Estimated by a model fitted to DFT

{"compound": "cubic LuS (100) on a hexagonal Li3As (0001) substrate", "method": "surrogate r2SCAN+rVV10", "remark": "this method failed a lab check: work of separation", "interfacial work of separation [J m⁻²]": 0.76}
{"compound": "Ta2B (101)–Cr (110) interface", "method": "surrogate r2SCAN+rVV10", "remark": "this method has passed no lab check, and failed one on pairs that react", "interfacial work of separation [J m⁻²]": 4.33}
{"compound": "tetragonal InGaP2 (112) [zincblende (110)] on a columbite CaNb2O6 (100) substrate", "method": "surrogate r2SCAN+rVV10", "interfacial work of separation [J m⁻²]": 0.59}
{"compound": "P63mc AlN(11-20) on P21/c TaON(100)", "method": "surrogate r2SCAN+rVV10", "interfacial work of separation [J m⁻²]": 3.4}
{"compound": "Pnma Ni2Si(100) on Cmc21 Zn2PN3(100)", "method": "surrogate r2SCAN+rVV10", "remark": "this method failed a lab check: work of separation", "interfacial work of separation [J m⁻²]": 1.99}
{"compound": "orthorhombic BaSi2O5 (100) on a trigonal SrMg2As2 (0001) substrate", "method": "surrogate r2SCAN+rVV10", "interfacial work of separation [J m⁻²]": 0.66}
{"compound": "P63/mmc Ho(10-11) on Pm-3m TmIn3(110)", "method": "surrogate r2SCAN+rVV10", "interfacial work of separation [J m⁻²]": 2.47}
{"compound": "Fm-3m InTe(111) on Pnma SnS(100)", "method": "surrogate r2SCAN+rVV10", "remark": "this method failed a lab check: work of separation", "interfacial work of separation [J m⁻²]": 0.39}